Estimated by a model fitted to DFT

ML-r2SCAN+rVV10 gives nickel monoaluminide (110) deposited on lead fluoride (111) (fluorite type) (remark: this method failed a lab check: a work of adhesion's change between two substrates) a work of separation (WoS) of 1.08 J m⁻².

ML-r2SCAN+rVV10 gives R-3m PtCoO2(01-12) on Fm-3m VH2(110) a work of interfacial separation of 2.91 J m⁻².

ML-r2SCAN+rVV10 predicts that the orthorhombic Ti3B4 (001)/β-Ta2N (10-10) interface has a work of interfacial separation of 3.49 J m⁻².

ML-r2SCAN+rVV10 gives the cubic calcium (110)/perovskite lanthanum rhodate (110) interface (remark: this method failed a lab check: work of separation) a work of interfacial separation of 3.82 J m⁻².

ML-r2SCAN+rVV10 predicts that Fm-3m Pt(100) on Fm-3m Co2MnGe(110) has a work of interfacial separation of 4.66 J m⁻².

ML-r2SCAN+rVV10 gives P63/mmc NiSb(10-11) on Cmcm YSi(010) a work of interfacial separation of 3.13 J m⁻².

ML-r2SCAN+rVV10 gives the orthorhombic dimolybdenum carbide (101)/monoclinic vanadium pentoxide (001) interface (remark: this method failed a lab check: work of separation) a work of interfacial separation of 3.17 J m⁻².

ML-r2SCAN+rVV10 predicts that the B2 YAg (111)/trigonal tin diselenide (0001) interface (remark: this method failed a lab check: work of separation) has a work of interfacial separation of 3.93 J m⁻².